# Properties predicted by machine learning for possibly hypothetical materials

Co₂MnSi (110) (Fm-3m)/CdSe (110) (F-43m) interface | ML-r²SCAN+rVV10 with HSE06 band edges (remark: this method failed a lab check) | n-type Schottky barrier height: -0.46 eV
LaGa₂ (0001) (P6/mmm)/GeF₂ (011) (P2₁2₁2₁) interface | ML-r²SCAN+rVV10 with HSE06 band edges (remark: this method failed a lab check) | n-type Schottky barrier height: 1.82 eV
CuAl (001) (C2/m)/ZnPdF₆ (01-12) (R-3) interface | ML-r²SCAN+rVV10 with HSE06 band edges (remark: this method failed a lab check) | n-type Schottky barrier height: 0.75 eV
P4/mmm CoPt(001) on R3c LiTaO3(11-20) | ML-r²SCAN+rVV10 with HSE06 band edges (remark: this method failed a lab check) | n-type Schottky barrier height: 1.19 eV
Cmcm ScGe(001) on C2/m Al2O3(100) | ML-r²SCAN+rVV10 with HSE06 band edges (remark: this method failed a lab check) | n-type Schottky barrier height: 1.65 eV
Fm-3m TiC(100) on Fm-3m BaO(100) | ML-r²SCAN+rVV10 with HSE06 band edges (remark: this method failed a lab check) | n-type Schottky barrier height: 0.78 eV
ScS (100) (Fm-3m)/SrSb₂O₆ (11-20) (P-31m) interface | ML-r²SCAN+rVV10 with HSE06 band edges (remark: this method failed a lab check) | n-type Schottky barrier height: 0.52 eV
ThN (111) (Fm-3m)/KNdTe₂ (10-11) (R-3m) interface, fit 2 | ML-r²SCAN+rVV10 with HSE06 band edges (remark: this method failed a lab check; 4f levels left out) | n-type Schottky barrier height: 0.22 eV
Pnma PtGe(101) on P63/mmc WS2(0001) | ML-r²SCAN+rVV10 with HSE06 band edges (remark: this method failed a lab check) | n-type Schottky barrier height: 0.71 eV
Pnma TiSi(001) on F-43m HfPdSn(110) | ML-r²SCAN+rVV10 with HSE06 band edges (remark: this method failed a lab check) | n-type Schottky barrier height: 0.17 eV
Ti (10-10) (P6₃/mmc)/La₂O₂Te (103) (I4/mmm) interface | ML-r²SCAN+rVV10 with HSE06 band edges (remark: this method failed a lab check) | n-type Schottky barrier height: 0.69 eV
NiS (02-21) (R3m)/La₂O₂S (01-11) (P-3m1) interface | ML-r²SCAN+rVV10 with HSE06 band edges (remark: this method failed a lab check) | n-type Schottky barrier height: 2.42 eV
Ta₂GaC (0001) (P6₃/mmc)/BaNb₂O₆ (021) (C222₁) interface | ML-r²SCAN+rVV10 with HSE06 band edges (remark: this method failed a lab check) | n-type Schottky barrier height: 0.37 eV
HfSi₂ (010) (Cmcm)/ZnGa₂S₄ (100) (I-4) interface | ML-r²SCAN+rVV10 with HSE06 band edges (remark: this method failed a lab check) | n-type Schottky barrier height: 1.60 eV
MoP (10-10) (P-6m2)/Zn₃P₂ (100) (P4₂/nmc) interface | ML-r²SCAN+rVV10 with HSE06 band edges (remark: this method failed a lab check) | n-type Schottky barrier height: 0.72 eV
Mg (0001) (P6₃/mmc)/Gd₃GaO₆ (110) (Cmc2₁) interface | ML-r²SCAN+rVV10 with HSE06 band edges (remark: this method failed a lab check; 4f levels left out) | n-type Schottky barrier height: 1.30 eV
Ag (111) (Fm-3m)/InGaSb₂ (100) (P-4m2) [zincblende (110)] interface | ML-r²SCAN+rVV10 with HSE06 band edges (remark: this method failed a lab check) | n-type Schottky barrier height: 0.01 eV
Pmmn CuTe(001) on P3221 SiO2(10-10) | ML-r²SCAN+rVV10 with HSE06 band edges (remark: this method failed a lab check) | n-type Schottky barrier height: 3.41 eV
Ru (10-11) (P6₃/mmc)/ZnS (100) (F-43m) interface | ML-r²SCAN+rVV10 with HSE06 band edges (remark: this method failed a lab check) | n-type Schottky barrier height: 1.88 eV
Fm-3m Ir2P(100) on Fm-3m TbN(100) | ML-r²SCAN+rVV10 with HSE06 band edges (remark: this method failed a lab check; 4f levels left out) | n-type Schottky barrier height: -0.06 eV
LaGa₂ (10-11) (P6/mmm)/ZrO₂ (110) (P2₁/c) interface | ML-r²SCAN+rVV10 with HSE06 band edges (remark: this method failed a lab check) | n-type Schottky barrier height: 1.06 eV
Pmmn Ag3Sn(001) on R-3 BaSnF6(11-20), fit 2 | ML-r²SCAN+rVV10 with HSE06 band edges (remark: this method failed a lab check) | n-type Schottky barrier height: 0.91 eV
P6422 TaSi2(10-10) on Imma NiFe2O4(100) [spinel (110)] | ML-r²SCAN+rVV10 with HSE06 band edges (remark: this method failed a lab check) | n-type Schottky barrier height: 0.96 eV
HoAs (100) (Fm-3m)/BaSe₃ (001) (P-42₁m) interface | ML-r²SCAN+rVV10 with HSE06 band edges (remark: this method failed a lab check; 4f levels left out) | n-type Schottky barrier height: 0.42 eV
MoGe₂ (100) (Pnma)/CdS (110) (F-43m) interface | ML-r²SCAN+rVV10 with HSE06 band edges (remark: this method failed a lab check) | n-type Schottky barrier height: 0.08 eV
Ti₆O (0001) (P-31c)/Li₂ZrF₆ (10-10) (P-31m) interface | ML-r²SCAN+rVV10 with HSE06 band edges (remark: this method failed a lab check) | n-type Schottky barrier height: 1.30 eV
HoMg (111) (Pm-3m)/Ba₅Ta₄O₁₅ (0001) (P-3m1) interface | ML-r²SCAN+rVV10 with HSE06 band edges (remark: this method failed a lab check; 4f levels left out) | n-type Schottky barrier height: 0.47 eV
Hf (10-10) (P6₃/mmc)/SrS (100) (Fm-3m) interface | ML-r²SCAN+rVV10 with HSE06 band edges (remark: this method failed a lab check) | n-type Schottky barrier height: 0.26 eV
YSb (100) (Fm-3m)/AlInP₂ (100) (P-4m2) [zincblende (110)] interface | ML-r²SCAN+rVV10 with HSE06 band edges (remark: this method failed a lab check) | n-type Schottky barrier height: 1.03 eV
Pb (110) (Fm-3m)/ZnS (100) (F-43m) interface, fit 2 | ML-r²SCAN+rVV10 with HSE06 band edges (remark: this method failed a lab check) | n-type Schottky barrier height: 1.62 eV
NdSe (100) (Fm-3m)/KCl (100) (Fm-3m) interface | ML-r²SCAN+rVV10 with HSE06 band edges (remark: this method failed a lab check; 4f levels left out) | n-type Schottky barrier height: 0.79 eV
Pm-3m NdCd(110) on Pnma La2TiO5(001) | ML-r²SCAN+rVV10 with HSE06 band edges (remark: this method failed a lab check; 4f levels left out) | n-type Schottky barrier height: 0.63 eV